# Surrogate-model predictions for known or invented materials (not first-principles results)

With ML-r2SCAN on a learned potential's paths, we obtain for migration of the Ni interstitial in Co4Ni5 in No. 139 (path: the easiest) a diffusion energy barrier of 0.27 eV.